Estimates, from a fitted model

Columns: ML-estimated high-frequency dielectric constant; ML-estimated band gap energy [eV]; ML-estimated highest optical phonon frequency [meV]; ML-estimated formation enthalpy [eV per atom]; ML-estimated Debye temperature Θ_D [K]
CrF6: 2.68, 3.07, 110, -2.03, 226
lead tetrabromide: 4.84, 2.12, 28, -0.56, 102
NaSeTiN: 8.0, 1.26, 84, -1.32, 333
strontium nitride: 6.0, 0.99, 53, -0.70, 292
Al0.1Ga0.9N: 4.97, 3.55, 91, -0.81, 638
Ge2Bi2Te4Se: 32.5, 0.39, 22, -0.27, 171
Ga9C2H16N: 4.01, 3.67, 310, -0.11, 285
YbAlCoO4: 3.99, 3.15, 92, -2.93, 491
IrBr2.7Se0.3: 6.1, 1.67, 33, -0.45, 144
PSO5: 2.62, 7.15, 170, -1.78, 419
HfYb3GeH3O7: 4.55, 1.97, 190, -2.60, 366
Cs7Zn4P5: 6.3, 1.47, 46, -0.52, 170
EuZn2S2: 6.8, 1.63, 35, -1.37, 287
MnBi0.03Sb1.97Te4: 30.3, 0.16, 21, -0.24, 164
gallium monoxide: 3.95, 3.39, 79, -1.99, 375
CdSrO2: 4.32, 3.00, 51, -2.21, 383